ML-DFT-r2SCAN gives Rh4PdPt4 (space group C2221) an average interband ε₂ between 800 and 2500 nm of 80.3. ML-DFT-r2SCAN gives Ag2InZn (space group P4/mmm) a DOS at the Fermi level of 0.245 per eV per atom. ML-DFT-r2SCAN gives W3Ni2Ir2 (space group Cmmm) a lateral contraction ratio ν of 0.291. ML-r2SCAN shifted to the HSE06 gap gives Mg2Ge2AsP3 (space group C2) a 589 nm refractive index of 3.37. ML-r2SCAN+rVV10 predicts that ZnRhF5 (space group C2/c) has an elastic tensor component C66 of 15.3 GPa. ML-DFT-r2SCAN gives Ta6Al4FeHg2Pt (space group Cm) a TD of 312 K. ML-DFT-r2SCAN predicts that La4Mg3Al17Ga4 (space group C2/c) has a solar energy absorption of an opaque layer of 28.0 %. ML-DFT-r2SCAN predicts that SrCaZn10 (space group Pmmm) has a product of resistivity and electron mean free path along the least favourable axis of 16.4 ×10⁻¹⁶ Ω m². ML-DFT-r2SCAN predicts that MnCoP2 (space group P21/m) has a bulk modulus B of 140 GPa. ML-r2SCAN+rVV10 with HSE06 band edges predicts that cubic Cu2O(110) covered by orthorhombic HfSi(210) (remark: this method failed a lab check) has a hole injection barrier of 1.13 eV. ML-DFT-r2SCAN gives Lu3Ir2Ge3 (space group Cmcm) a reflectivity (633 nm) of 44.8 %. ML-DFT-r2SCAN gives LaAlSnH (space group P3m1) a density of 5.56 g/cm^3.